Surrogate-model predictions

Compound, Functional, Remark, Result
KCl (110) covered by Sr (111), surrogate r2SCAN+rVV10, this method failed a lab check: a work of adhesion's change between two substrates, interfacial cleavage energy 0.4 J/m^2
hexagonal ScTe (10-10)/D03 Fe3Si (111), surrogate r2SCAN+rVV10, -, work of separation (WoS) 1.5 J/m^2
CaCu5-type ThIr5 (11-21)/rhombohedral RbLaSe2 (0001), surrogate r2SCAN+rVV10, this method failed a lab check: work of separation, work of separation (WoS) 0.5 J/m^2
L12-ordered CuAu3 (100)/cubic YSe (100), surrogate r2SCAN+rVV10, -, work of separation (WoS) 2.1 J/m^2